Neural-network predictions for possibly hypothetical materials (not first-principles results):

Calculations on triclinic bismuth orthotantalate (BiTaO<sub>4</sub>) (P-1) with ML-DFT (r2SCAN) yield a reflectance R (hν < E<sub>g</sub>) of 0.16.
With ML-hybrid DFT (HSE06), we obtain for La4Y6Ag15Bi3P2Se30 (C2/m) a reflectance R (hν < E<sub>g</sub>) of 0.26.
Calculations on monoclinic InSi<sub>3</sub>N<sub>5</sub> (Cc) with ML-hybrid DFT (HSE06) yield a reflectance R (hν < E<sub>g</sub>) of 0.13.
Calculations on triclinic ZnBiAlTeSe<sub>3</sub> (P1) with ML-hybrid DFT (HSE06) yield a reflectance R (hν < E<sub>g</sub>) of 0.23.
Calculations on trigonal Ca<sub>5</sub>Ta<sub>2</sub>Nb<sub>2</sub>O<sub>15</sub> (P-3m1) with ML-hybrid DFT (HSE06) yield a reflectance R (hν < E<sub>g</sub>) of 0.12.
With ML-hybrid DFT (HSE06), we obtain for triclinic C<sub>15</sub>H<sub>18</sub>N<sub>4</sub>O<sub>2</sub> (P-1) a reflectance R (hν < E<sub>g</sub>) of 0.065.
With ML-hybrid DFT (HSE06), we obtain for orthorhombic Fr<sub>2</sub>AgF<sub>4</sub> (Cmce) a reflectance R (hν < E<sub>g</sub>) of 0.061.
With ML-hybrid DFT (HSE06), we obtain for triclinic Na<sub>4</sub>WO<sub>5</sub> (P-1) a reflectance R (hν < E<sub>g</sub>) of 0.07.
With ML-DFT (r2SCAN), we obtain for tetragonal yttrium orthoniobate (YNbO<sub>4</sub>) (P-4) a reflectance R (hν < E<sub>g</sub>) of 0.13.
With ML-hybrid DFT (HSE06), we obtain for K2MoCl2S2 (P-1) a reflectance R (hν < E<sub>g</sub>) of 0.11.
Calculations on monoclinic KCu<sub>3</sub>F<sub>7</sub> (C2/c) with ML-r2SCAN and HSE06 yield a reflectance R (hν < E<sub>g</sub>) of 0.044.
With ML-DFT (r2SCAN), we obtain for monoclinic Sr<sub>2</sub>CoCuO<sub>5</sub> (Cc) a reflectance R (hν < E<sub>g</sub>) of 0.22.
With ML-hybrid DFT (HSE06), we obtain for Be2MnIn3S8 (C2/m) a reflectance R (hν < E<sub>g</sub>) of 0.22.
With ML-hybrid DFT (HSE06), we obtain for triclinic HgV<sub>2</sub>(P<sub>2</sub>O<sub>7</sub>)<sub>2</sub> (P-1) a reflectance R (hν < E<sub>g</sub>) of 0.07.
Calculations on monoclinic EuYCuSeS<sub>2</sub> (Pm) with ML-DFT (r2SCAN) yield a reflectance R (hν < E<sub>g</sub>) of 0.23.
Calculations on orthorhombic Hg<sub>2</sub>MgSe<sub>2</sub>S (Cmc2<sub>1</sub>) with ML-hybrid DFT (HSE06) yield a reflectance R (hν < E<sub>g</sub>) of 0.19.